# Output of a DFT surrogate for real and hypothetical materials (not first-principles results)

[ML-r2SCAN] amorphous SiO2/HfO2 with an oxide layer of 75% Be and 25% Tm (remark: a learned potential made the glass; this method failed a lab check; the HfO2 is largely crystalline): Vt shift = -0.036 V